Estimated by a model fitted to DFT

* Fd-3m LaRu2(110) on F-43m GaAs(110): ML-predicted r2SCAN+rVV10 (remark: this method failed a lab check: work of separation) work of separation 2.37 J/m²
* Pt(001) on CaCO3(10−14) (calcite structure): ML-predicted r2SCAN+rVV10 (remark: this method failed a lab check: a work of adhesion's change between two substrates) work of separation 0.78 J/m²
* P6_3/mmc YSF(10-10) covered by Pm-3m RuAl(100): ML-predicted r2SCAN+rVV10 (remark: this method failed a lab check: work of separation) work of separation 1.64 J/m²
* Fm-3m Pt(110) on R-3c LaCuO3(01-12): ML-predicted r2SCAN+rVV10 work of separation 3.01 J/m²
* TiAl(101)/ZrN(110) (rock salt type) interface: ML-predicted r2SCAN+rVV10 (remark: this method has passed no lab check, and failed one on pairs that react) work of separation 3.27 J/m²
* P2_12_12 As2SO6(001) covered by I4/mcm TiSb2(110): ML-predicted r2SCAN+rVV10 (remark: this method failed a lab check: work of separation) work of separation 0.79 J/m²
* P6_3/mmc Co(10-10) covered by Fd-3m HfW2(111): ML-predicted r2SCAN+rVV10 work of separation 4.79 J/m²
* Cmcm KCuO2(110) covered by P6/mmm YbSi2(10-11): ML-predicted r2SCAN+rVV10 (remark: this method failed a lab check: work of separation) work of separation 0.88 J/m²
* I4/mmm VNi3(001) covered by Fd-3m ScNi2(100): ML-predicted r2SCAN+rVV10 work of separation 4.81 J/m²
* P4/nmm BiOBr(001) covered by P2_1/c HfO2(111): ML-predicted r2SCAN+rVV10 work of separation 0.29 J/m²
* I4_1/a CaWO4(001) covered by I4_1md NbAs(001): ML-predicted r2SCAN+rVV10 (remark: this method failed a lab check: work of separation) work of separation 2.08 J/m²
* P-3m1 CaMg2Bi2(0001) covered by C2/m Pt3Si(110): ML-predicted r2SCAN+rVV10 (remark: this method failed a lab check: work of separation) work of separation 1.88 J/m²
* I4/mcm Ir3Si(001) covered by P6/mmm HfB2(11-20): ML-predicted r2SCAN+rVV10 work of separation 5.11 J/m²
* Cmce Bi2TeO6(010) covered by Fm-3m NaCl(100): ML-predicted r2SCAN+rVV10 work of separation 0.72 J/m²
* Im-3m Mo(110) on Fd-3m Ti2C(110): ML-predicted r2SCAN+rVV10 work of separation 4.21 J/m²
* P2_13 PtAl(111) covered by Pm-3m LaPd3(111): ML-predicted r2SCAN+rVV10 work of separation 3.08 J/m²
* Pm-3m MgPd(110) on P-62m Yb3Si5(10-11): ML-predicted r2SCAN+rVV10 work of separation 1.95 J/m²
* P6_3/mmc YSF(0001) covered by Pmmn TaNi3(001): ML-predicted r2SCAN+rVV10 (remark: this method failed a lab check: work of separation) work of separation 0.71 J/m²
* Pm-3m TbMg(111) on F-43m BeS(110): ML-predicted r2SCAN+rVV10 (remark: this method failed a lab check: work of separation) work of separation 1.26 J/m²
* Fm-3m GeTe(111) covered by Pm-3m CoGa(110): ML-predicted r2SCAN+rVV10 (remark: this method failed a lab check: work of separation) work of separation 1.49 J/m²
* Pnma ThSe2(001) covered by Fm-3m SnTe(100): ML-predicted r2SCAN+rVV10 work of separation 0.65 J/m²
* I4/mcm Ta2Ni(101) covered by Ibam Ti6Ge5(011): ML-predicted r2SCAN+rVV10 work of separation 4.08 J/m²
* Fd-3m YIr2(100) covered by P2_1/m ZrTe3(001): ML-predicted r2SCAN+rVV10 work of separation 1.77 J/m²
* I4/mcm TiSb2(110) covered by P6_3/mmc Dy(10-10): ML-predicted r2SCAN+rVV10 work of separation 2.51 J/m²